Estimates, from a fitted model

Columns: ML-estimated volume per atom [Å³]; ML-estimated polycrystalline bulk modulus [GPa]; ML-estimated thermal conductivity [W/(m K)]; ML-estimated enthalpy of formation ΔH_f [eV/at.]
LaCd<sub>5</sub> intermetallic = 24 57 22 -0.27
H4C6N4O3 = 10.4 11.6 3.6 -0.16
YKS<sub>2</sub>O<sub>6</sub> = 15.3 35.3 2.0 -2.3
MgZr<sub>4</sub>Os<sub>4</sub> intermetallic = 18.0 184 20 -0.44
Ba<sub>2</sub>PbS<sub>2</sub> (barium lead sulfide) = 33 37.7 1.3 -1.7
Ca<sub>7</sub>Ga<sub>4</sub>S<sub>9</sub> (calcium gallium sulfide) = 23 50 2.0 -1.8
Mn<sub>2</sub>Cr<sub>0.8</sub>In<sub>0.2</sub>Pb<sub>2</sub>O<sub>9</sub> = 13.3 63 1.4 -1.7
Cs3AlS3 (P21/c) = 35 17.3 0.56 -1.5
Pb<sub>8</sub>Fe<sub>6</sub>OF<sub>32</sub> = 14.3 52 1.6 -2.5
Fe7IN10 (P-62m) = 12.1 99 10 -0.02
NaV<sub>4</sub>BiO<sub>12</sub> (sodium vanadium bismuth oxide) = 13.8 64 1.6 -2.2
V<sub>2</sub>Li<sub>2</sub>H<sub>2</sub>O<sub>7</sub> = 10.6 36.2 1.9 -2.1
Rb3GdP2O8 = 15.9 54 1.6 -2.9
GaCo2Te = 16.1 73 11 -0.22
MnTl<sub>4</sub>S<sub>4</sub> (manganese thallium sulfide) (#2) = 26 22.5 0.48 -0.47
CsI<sub>7</sub>La<sub>2</sub> = 44 13.3 0.42 -1.8
Rb<sub>2</sub>Cd<sub>2</sub>PdBr<sub>8</sub> (rubidium cadmium palladium bromide) = 32 15.9 0.51 -1.2
SrCaGa4S8 = 23 43.9 1.3 -1.4
CdFe<sub>2</sub>Sb<sub>2</sub>P<sub>6</sub>S<sub>24</sub> = 24 21.4 1.5 -0.35
TiMo2Cl14O = 27 10.6 0.9 -1.2
In<sub>2</sub>W intermetallic = 21 105 12 0.17
BeCo<sub>3</sub>N (beryllium cobalt nitride) = 9.2 222 18 -0.27
TbRhS<sub>3</sub> (terbium rhodium sulfide) = 18.2 111 2.9 -1.4
RbSr<sub>0.87</sub>Tm<sub>0.13</sub>Br<sub>3</sub> (rubidium strontium thulium bromide) = 38 17.4 0.72 -2.3
BaPBr<sub>7</sub> (#2) = 33 15.2 0.56 -1.1
Ce2Zr3O2 = 19.9 89 4.5 -1.8
NaAsH<sub>3</sub>O<sub>3</sub>F = 11.6 23.8 1.3 -1.5
Gd<sub>3</sub>RuBr<sub>3</sub> (gadolinium ruthenium bromide) = 28 37.7 1.1 -1.5
MgCs<sub>3</sub>I<sub>4</sub>NO<sub>3</sub> = 35 15.1 0.59 -1.4
Co<sub>2</sub>Mg<sub>2</sub>Se<sub>2</sub>H<sub>2</sub>O<sub>11</sub> = 11.2 68 2.5 -1.5
Ag<sub>9</sub>Mg<sub>4</sub>Nd<sub>2</sub>KAs<sub>8</sub> = 21 65 1.9 -0.48
LiP0.98S0.02F6 = 11.2 18.2 3.2 -2.9